Machine-learning estimates, not calculations

At the ML-estimated r²SCAN+rVV10 level, trigonal CaZn2P2(10-11) grown on wurtz-stannite Cu2MgSiS4(010) shows a work of separation per unit area of 0.46 J m⁻².
At the ML-estimated r²SCAN+rVV10 level, cubic YMg(100) grown on α-Al(100) shows a work of separation per unit area of 2.32 J m⁻².